{"compound": "amorphous bismuth-germanium-arsenic-antimony (33 at.% Bi, 34 at.% Ge, 29 at.% As and 4 at.% Sb)", "method": "ML-r2SCAN with HSE06's shift", "remark": "a learned potential made the glass; this method failed a lab check", "estimated Tauc gap [eV]": 0.45}
{"compound": "tetragonal Sc₅Pd", "space_group": "P4/n, no. 85", "method": "ML-r2SCAN meta-GGA", "bare plasma frequency ω_pl [eV]": 2.13}